{"formula": "Mo3Ge in contact with AlN(10-10)", "xc": "ML-r²SCAN", "interfacial energy per unit area (γ_int) [J m-2]": 2.56}
{"formula": "ordered GaP0.125As0.875", "sg": "No. 216", "case": "V_{As} defect", "xc": "ML-HSE", "remark": "further charges may be stable", "(0/+1) level relative to the valence band maximum [eV]": 0.91}